Calculated results with some random noise added

crystal, symmetry, case, method, remark, result
bixbyite In2O3, -, F substituting for O next to Ge substituting for In, approximate HSE06 hybrid DFT, -, association energy (positive means attraction) for neutral defects -0.4 eV
hexagonal GaN, -, Li substituting for Ga next to Mn substituting for Ga, approximate HSE06 hybrid DFT, -, association energy (positive means attraction) for Li_Ga²⁻ + Mn_Ga⁰ ⇌ (Li_Ga–Mn_Ga)²⁻ 0.38 eV
4H-SiC, "P6_3mc, #186", Si vacancy next to an O interstitial defect, approximate HSE06 hybrid DFT, v_Si–O_i(-2) can rearrange into a lower defect; v_Si–O_i can rearrange into a lower defect, (-/2-) thermodynamic transition level above the valence band edge 2.34 eV
ordered Hf0.5Zr0.5O2, "Pc, #7", "F substituting for O next to a Zr vacancy, ordered alloy", approximate HSE06 hybrid DFT, the host may rearrange around F_O–v_Zr(0); F_O–v_Zr can rearrange into a lower defect; the host may rearrange around v_Zr(-1); v_Zr can rearrange into a lower defect, association energy (positive means attraction) for F_O⁺ + V_Zr⁻ ⇌ (F_O–V_Zr)⁰ 0.94 eV
zinc-blende Si0.5Ge0.5, -, "C substituting for Si next to Sb substituting for Si, ordered alloy", approximate HSE06 hybrid DFT, C_Si–Sb_Si(+1) can rearrange into a lower defect; C_Si(0) can rearrange into a lower defect, association energy (positive means attraction) for C_Si⁰ + Sb_Si⁺ ⇌ (C_Si–Sb_Si)⁺ 0 eV
zircon-type HfSiO4, -, Hf vacancy next to a H interstitial defect, approximate HSE06 hybrid DFT, v_Hf(-4) may not be converged, association energy (positive means attraction) for V_Hf⁴⁻ + H_i⁺ ⇌ (V_Hf–H_i)³⁻ 3.02 eV
monoclinic HfO2, P21/c, Al on Hf's site next to Al on Hf's site, approximate HSE06 hybrid DFT, -, association energy (positive means attraction) for Al_Hf⁻ + Al_Hf⁻ ⇌ (Al_Hf–Al_Hf)²⁻ -0.46 eV
diamond cubic Si, Fd-3m, C on Si's site next to P on Si's site, approximate HSE06 hybrid DFT, -, (0/-) thermodynamic transition level above the valence band edge 1.02 eV